Machine-learning estimates for real and hypothetical materials (not simulated directly)

Tl(IO$_{3}$)$_{3}$ (R$\bar{3}$) | ML-r2SCAN+rVV10 | m$_{e}$* 1.22 m0
BaSr$_{5}$Sn$_{5}$Te$_{7}$Se$_{4}$ (R3) | ML-r2SCAN+rVV10 | m$_{e}$* 0.31 m0
ordered Ba$_{0.25}$Sr$_{0.75}$PaSi$_{2}$Se$_{6}$ (P$\bar{1}$) | ML-r2SCAN+rVV10, without spin-orbit coupling, over all directions | m$_{e}$* 15.1 m0
RaTiRuO6 (P312) | ML-r²SCAN | m$_{e}$* 5.4 m0
ScAgS2 (P-421m) | ML-r2SCAN, over all directions | m$_{e}$* 0.89 m0
Li$_{2}$ZnF$_{4}$ (R$\bar{3}$) | ML-r2SCAN+U | m$_{e}$* 0.68 m0
GdHS (P-6m2) | ML-r²SCAN | m$_{e}$* 0.47 m0
ordered Sc$_{0.5}$In$_{0.5}$N (P2/m) | ML-r²SCAN | m$_{e}$* 0.32 m0
La$_{4}$MnO$_{7}$ (C2/m) | ML-r²SCAN | m$_{e}$* 0.88 m0
Si2O(BO3)2 (R-3c) | ML-r2SCAN+rVV10 | m$_{e}$* 0.68 m0
Na$_{5}$CsBr$_{6}$ (Aea2) | ML-r2SCAN+rVV10 | m$_{e}$* 0.36 m0
Ca$_{2}$CdBr$_{6}$ (P$\bar{3}$1m) | ML-r2SCAN+rVV10 | m$_{e}$* 0.45 m0